Estimates, from a fitted model

# ML-estimated band gap [eV]; ML-estimated melting point [K]; ML-estimated volume per atom [Å³/atom]
Al0.28Ga0.72Sb 1.00 997 28.6
Ba2Mn2P2O 0.84 1547 22.5
Cu$_{2}$ZnGe$_{0.43}$Si$_{0.57}$Se$_{4}$ 1.68 1196 21.4
Cd$_{0.37}$Hg$_{0.63}$Se 0.61 1117 28.3
K$_{3}$BaIn$_{5}$Sn$_{3}$O$_{16}$ 3.27 1764 14.14
Pmc2$_{1}$ BaMgS$_{2}$ 3.81 1720 25.5
P2$_{1}$ KBiSb$_{2}$S$_{6}$ 1.53 861 25.8
Na$_{3.78}$Eu$_{2.22}$GaAs$_{4}$ 0.79 1252 25.5